Learned estimates of DFT results for known or invented materials (not calculations)

Calculations on Ti₁₃.₂Nb₁₁.₃Si₆.₉O₆₈.₆ glass with ML-r2SCAN+rVV10 (remark: a learned potential made the glass) yield a density of 3.70 g/cm³.
With ML-r2SCAN, we obtain for BaY₂O₄ (Pnma) an electronic permittivity of 3.99.
Calculations on Mg₂PdSn (Pbca) with ML-r2SCAN yield a plasma frequency of 3.70 eV.
With ML-r2SCAN, we obtain for the a-HfSiO₄–Ta₃Lu interface (remark: a learned potential made the glass) a unrelaxed work of separation of 2.59 J/m².
With an ML model of a learned potential, we obtain for Si₃₃Mg₂.₃Ti₂.₃O₄₁.₉N₂₀.₆ glass a density of 2.62 g/cm³.
Calculations on Sc6GaS5 (C2/m) with ML-r2SCAN yield a shear modulus of 62 GPa.
With ML-r2SCAN+rVV10, we obtain for W₂₃.₉Y₁.₈O₇₄.₃ glass (remark: a learned potential made the glass) a density of 5.38 g/cm³.
Calculations on a face-centered cubic Pd(100) contact on tetragonal Zr₃GeO₈(001) with ML-r2SCAN+rVV10 with HSE06 band edges (remark: this method failed a lab check) yield an electron barrier of 1.92 eV.